Estimated by a model fitted to DFT

[estimated r2SCAN+rVV10] Pnma Cr3C2(101) on F-43m NiMnSb(100): ideal work of separation = 3.6 J m-2
[estimated r2SCAN+rVV10] film of cubic CoAl (111) on orthorhombic YF₃ (101) (remark: this method failed a lab check: work of separation): ideal work of separation = 0.8 J m-2
[estimated r2SCAN+rVV10] Fm-3m VN(100) on Fm-3m RbI(100) (remark: this method failed a lab check: work of separation): ideal work of separation = 0.4 J m-2
[estimated r2SCAN+rVV10] film of tetragonal Hf₂Ge (101) on tetragonal Bi₂O₂Se (112) (remark: this method failed a lab check: work of separation): ideal work of separation = 2.1 J m-2
[estimated r2SCAN+rVV10] film of hexagonal Ru (10-10) on tetragonal Sr₃Ti₂O₇ (001) (remark: this method failed a lab check: work of separation): ideal work of separation = 1.4 J m-2
[estimated r2SCAN+rVV10] C40-structured VSi₂ (0001)/Bi (0001) interface (remark: this method has passed no lab check, and failed one on pairs that react): ideal work of separation = 1 J m-2
[estimated r2SCAN+rVV10] R-3 NaBiO3(0001) on Pm-3m SrTiO3(100): ideal work of separation = 0.9 J m-2
[estimated r2SCAN+rVV10] P-6m2 TaN(11-20) on R-3m RbTmO2(10-14) (remark: this method failed a lab check: work of separation): ideal work of separation = 1.8 J m-2
[estimated r2SCAN+rVV10] film of orthorhombic RuB₂ (110) on cubic TmMg (100): ideal work of separation = 3.6 J m-2
[estimated r2SCAN+rVV10] film of tetragonal CuMnAs (001) on orthorhombic Ge₂ON₂ (110) (remark: this method failed a lab check: work of separation): ideal work of separation = 2.1 J m-2
[estimated r2SCAN+rVV10] film of rhombohedral LiPb (11-20) on orthorhombic ScAlO₃ (110) (remark: this method failed a lab check: work of separation): ideal work of separation = 1.1 J m-2
[estimated r2SCAN+rVV10] film of cubic TiIr₃ (100) on α-B₆O (0001) (remark: this method failed a lab check: work of separation): ideal work of separation = 4.6 J m-2
[estimated r2SCAN+rVV10] film of cubic PbTiO₃ (100) on cubic KZnF₃ (110): ideal work of separation = 1.2 J m-2
[estimated r2SCAN+rVV10] Fm-3m SrSe(100) on Immm Na2PtO2(010): ideal work of separation = 0.7 J m-2
[estimated r2SCAN+rVV10] film of tetragonal NbP (001) on α-MoB (001): ideal work of separation = 4.6 J m-2
[estimated r2SCAN+rVV10] film of cubic HoTl (111) on trigonal MgO₂H₂ (0001) (remark: this method failed a lab check: work of separation): ideal work of separation = 1 J m-2
[estimated r2SCAN+rVV10] film of C15 LuIr₂ (111) on orthorhombic MoO₃ (100) (remark: this method failed a lab check: work of separation): ideal work of separation = 3.4 J m-2
[estimated r2SCAN+rVV10] film of tetragonal CoPt (001) on β-K₂SO₄ (001) (remark: this method failed a lab check: work of separation): ideal work of separation = 0.2 J m-2
[estimated r2SCAN+rVV10] C2/m Pt3Si(11-1) on R-3m AgScO2(0001) (remark: this method failed a lab check: work of separation): ideal work of separation = 2 J m-2
[estimated r2SCAN+rVV10] film of MAX-phase Ti₂GaN (10-10) on tetragonal MgF₂ (100) (remark: this method failed a lab check: work of separation): ideal work of separation = 0.8 J m-2
[estimated r2SCAN+rVV10] film of C15 PrMg₂ (100) on hexagonal ZrNi₃ (0001): ideal work of separation = 2.9 J m-2
[estimated r2SCAN+rVV10] Cmcm ZrSi2(010) on C2/m Ni3Sn4(100): ideal work of separation = 3.1 J m-2
[estimated r2SCAN+rVV10] film of rhombohedral Ba₃Nb₂O₈ (0001) on cubic Li₂S (111): ideal work of separation = 0.8 J m-2
[estimated r2SCAN+rVV10] film of tetragonal NbPd₃ (001) on CsCl-type TmTl (110): ideal work of separation = 3.2 J m-2
[estimated r2SCAN+rVV10] P-62m Pt2Ge(10-10) on Fm-3m KCl(110) (remark: this method failed a lab check: work of separation): ideal work of separation = 0.5 J m-2
[estimated r2SCAN+rVV10] film of rhombohedral RbDyS₂ (0001) on orthorhombic BaZnOS (011): ideal work of separation = 0.7 J m-2
[estimated r2SCAN+rVV10] film of bcc V (110) on rhombohedral Ge₄As₂Te₇ (0001) (remark: this method failed a lab check: work of separation): ideal work of separation = 2.3 J m-2
[estimated r2SCAN+rVV10] film of hexagonal Cd (10-10) on hexagonal NiAs (10-11): ideal work of separation = 1.7 J m-2
[estimated r2SCAN+rVV10] film of Mn5Si3-type Y₅Si₃ (0001) on hexagonal SrCuAs (11-20) (remark: this method failed a lab check: work of separation): ideal work of separation = 1.8 J m-2
[estimated r2SCAN+rVV10] film of B20 PdGa (100) on orthorhombic BiInO₃ (010) (remark: this method failed a lab check: work of separation): ideal work of separation = 1.2 J m-2
[estimated r2SCAN+rVV10] film of tetragonal Ta₅Si₃ (101) on tetragonal Ta₂Ni (211): ideal work of separation = 4.6 J m-2
[estimated r2SCAN+rVV10] film of orthorhombic Ta₃N₅ (001) on cubic LaAlO₃ (110): ideal work of separation = 1.8 J m-2